ML estimates (not simulated directly).

[ML-HSE06 with spin–orbit coupling] In0.1875Ga0.8125As0.1875P0.8125–Al0.3125Ga0.6875As0.625P0.375 heterointerface, (110) orientation, at the in-plane lattice constant of Ge (remark: this method failed a lab check): conduction band offset ΔE_c (positive if lower in the first layer) = 0.1 eV
[ML-HSE06] orthorhombic Mg3SnAu2O8 in Fdd2, (120) surface plane, from the bulk band edges: ionization energy = 7.5 eV
[ML-r²SCAN+rVV10] amorphous Al17.2Si16.5Nb2.2O64.2 (remark: a learned potential made the glass): density (d) = 2.8 g cm⁻³
[ML-HSE06] triclinic C7H10NO6P in P-1: predicted energy band gap = 4.4 eV
[ML-r²SCAN] monoclinic Lu5Mo2O12 in C2/m, (11-2) surface plane: ionization energy = 4.2 eV
[ML-r²SCAN+rVV10 with HSE06 band edges] Cm AlGa3N4(010) [wurtzite (11-20)] on Pnma YScO3(001): valence band offset ΔE_v (positive if lower in the substrate) = 1.2 eV
[ML-r²SCAN+rVV10 with HSE06 band edges] cubic HfRu(110)/orthorhombic Ag2BaSnSe4(010) interface (remark: this method failed a lab check): n-type barrier height = 0.7 eV
[ML-r²SCAN] SrHf2InPt4 in P4/mmm, (110) surface: WF = 3.5 eV